Machine-learning estimates, not calculations

the L10 MnPt(001)/orthorhombic OsP2(101) interface was studied in ML-predicted r2SCAN+rVV10 (remark: this method failed a lab check: work of separation), where its work of separation equals 3.5 J/m².
Within ML-predicted r2SCAN+rVV10, the hexagonal Ru(10-11)/β-WP2(010) interface is found to have a work of separation of 4 J/m².
P63/mmc Co(10-11) on Pm-3m TmMg(100) was studied in ML-predicted r2SCAN+rVV10, where its work of separation equals 3.3 J/m².
Within ML-predicted r2SCAN+rVV10, the cubic ZnS(100)/trigonal BaSb2O6(10-12) interface is found to have a work of separation of 1.5 J/m².
Within ML-predicted r2SCAN+rVV10, the orthorhombic GdAlO3(100)/cubic ZnS(110) interface is found to have a work of separation of 1.5 J/m².
the orthorhombic IrGe(011)/orthorhombic Ag2BaSnSe4(001) interface was studied in ML-predicted r2SCAN+rVV10 (remark: this method failed a lab check: work of separation), where its work of separation equals 0.8 J/m².
Within ML-predicted r2SCAN+rVV10, Cmc21 BaZnF4(010) on P21/m HfSe3(10-1) is found to have a work of separation of 0.4 J/m².
the tetragonal CuAu(110)/orthorhombic CrB(010) interface was studied in ML-predicted r2SCAN+rVV10, where its work of separation equals 3.2 J/m².